Estimates, from a fitted model

Columns: ML-estimated elastic stiffness constant C12 [GPa]; ML-estimated bulk modulus [GPa]
Fe0.2Mn0.8 = 83 124
Ba2O4Se = 38.5 51
Ag0.96Ge0.04 = 87 104
Fe0.62Ni0.38 = 117 129
Fe29La3O10Si4 = 104 149
CsO3Ta = 52 65
Pm-3m LaGe3 = 48.2 67
Cs4GeTe4 = 6.6 12.0
Mn6O5 = 99 134
Ni0.8Au0.2 = 147 181
Al0.8Co1.896Fe4.424W0.88 = 138 188
NbTa0.636Te0.424 = 115 117
Pd0.1Os0.9 = 219 373
Cs2HfMoO6 = 53 70
GaO = 100 95
Re0.9Fe0.1 = 249 364
F0.25H1.75 = 1.27 2.02
Li2N2O8Si = 26.3 36.2
cubic AsTl (Pm-3m) = 35.0 48.5
Li2Mg3Se4 = 29.2 43.8
CoCuLaO5Sr = 98 120
Rb5NCl2 = 9.3 14.6
Ba6GeO4 = 32.9 46.9
B2CCo2Gd = 125 181
CeSi6 = 51 98
GaMnPd2 = 129 138
Nb0.75Zr0.25C0.91 = 117 269
Ir0.62Ru0.38 = 220 334
Ca9GaP7 = 29.6 53
AlCoNb = 106 186